Surrogate-model predictions

formula, method, work of separation W_sep [J/m²]
monoclinic Pt3Si(11-1) deposited on L12 PaIr3(100), ML-r2SCAN+rVV10, 4.08
Cmc21 Si2N2O(010) on R-3m KErTe2(10-14), ML-r2SCAN+rVV10, 1.56